ML-r2SCAN meta-GGA predicts that a-ZrO2 covered by Bi3Lu (remark: a learned potential made the glass) has a unrelaxed work of separation of 1.48 J/m². ML-r2SCAN meta-GGA predicts that AlCu on amorphous HfO2 (remark: a learned potential made the glass) has a unrelaxed work of separation of 1.90 J/m². ML-r2SCAN meta-GGA predicts that a-HfO2 covered by Al3Sn (remark: a learned potential made the glass) has a unrelaxed work of separation of 1.76 J/m². ML-r2SCAN meta-GGA predicts that Zn3Zr on amorphous SiO2 (remark: a learned potential made the glass) has a unrelaxed work of separation of 0.49 J/m². ML-r2SCAN meta-GGA gives a-Al2O3 covered by largely disordered Al3Ni (remark: a learned potential made the glass) a unrelaxed work of separation of 1.80 J/m². ML-r2SCAN meta-GGA gives a-Al2O3 covered by crystalline Ta3Ir (remark: a learned potential made the glass) a unrelaxed work of separation of 3.21 J/m². ML-r2SCAN meta-GGA predicts that largely disordered Ta3Ba on amorphous HfSiO4 (remark: a learned potential made the glass) has a unrelaxed work of separation of 2.76 J/m². ML-r2SCAN meta-GGA gives a-HfO2 covered by OsBa (remark: a learned potential made the glass) a unrelaxed work of separation of 2.06 J/m².